Estimated by a model fitted to DFT

Pm-3m NdCd(110) on Fm-3m LaMg3(100) | ML-estimated r²SCAN+rVV10 | work of separation per unit area: 1.7 J m-2
R-3m KLaO2(10-14) on P42/mnm ZnF2(100) | ML-estimated r²SCAN+rVV10 | work of separation per unit area: 0.66 J m-2
Co (0001)/N-ended TaN (0001) (tungsten carbide structure) | ML-estimated r²SCAN+rVV10 (remark: this method has passed no lab check, and failed one on pairs that react) | interface separation energy: 3.7 J m-2
MnPd (001)/SrTiO₃ (100) interface | ML-estimated r²SCAN+rVV10 (remark: this method failed a lab check: work of separation) | work of separation per unit area: 2.43 J m-2
CuPd (110)/SrHfO₃ (001) (orthorhombic perovskite structure) | ML-estimated r²SCAN+rVV10 (remark: this method failed a lab check: a work of adhesion's change between two substrates) | interface separation energy: 1.31 J m-2
AlAs (110)/BeAl₂O₄ (101) interface | ML-estimated r²SCAN+rVV10 | work of separation per unit area: 1.14 J m-2
Ti₃SiC₂ (101̄2)/SrS (100) interface | ML-estimated r²SCAN+rVV10 (remark: this method failed a lab check: work of separation) | work of separation per unit area: 0.65 J m-2
HfTe₅ (010)/PtSn (101̄1) interface | ML-estimated r²SCAN+rVV10 | work of separation per unit area: 1.01 J m-2
ZnSb (001)/monoclinic ZrO₂ (111) interface | ML-estimated r²SCAN+rVV10 | work of separation per unit area: 0.54 J m-2
Pm-3m ZrRu(100) on Pm-3m TiIr3(100) | ML-estimated r²SCAN+rVV10 | work of separation per unit area: 5.36 J m-2
Ru (101̄1)/Ac (111) interface | ML-estimated r²SCAN+rVV10 | work of separation per unit area: 3.48 J m-2
Bi₂Ru₂O₇ (100)/ZnAl₂S₄ (100) interface | ML-estimated r²SCAN+rVV10 (remark: this method failed a lab check: work of separation) | work of separation per unit area: 2.5 J m-2
TiB₂ (101̄2)/SrAgP (101̄0) interface | ML-estimated r²SCAN+rVV10 (remark: this method failed a lab check: work of separation) | work of separation per unit area: 2.12 J m-2
CdP₂ (110)/LaNbO₄ (010) interface | ML-estimated r²SCAN+rVV10 | work of separation per unit area: 0.62 J m-2
Immm Ti3B4(001) on P3121 IrGe4(10-11) | ML-estimated r²SCAN+rVV10 | work of separation per unit area: 2.99 J m-2
AlAs (111)B/RbHoS₂ (0001) interface | ML-estimated r²SCAN+rVV10 | work of separation per unit area: 0.52 J m-2